Surrogate-model predictions

Fd-3m TiW(111) [bcc (111)] on Pnma CoB(210) by surrogate r²SCAN+rVV10 -> work of separation 4.5 J/m²
Im-3m Li(110) on Cmce CoGe2(111) by surrogate r²SCAN+rVV10 -> work of separation 2 J/m²
tetragonal ZnIn$_2$Te$_4$(001) with a monoclinic Co$_2$Al$_9$(001) overlayer by surrogate r²SCAN+rVV10 (remark: this method failed a lab check: work of separation) -> work of separation 1.3 J/m²
orthorhombic TiGe$_2$(111) with a hexagonal Ti$_2$GaN(0001) overlayer by surrogate r²SCAN+rVV10 -> work of separation 3.7 J/m²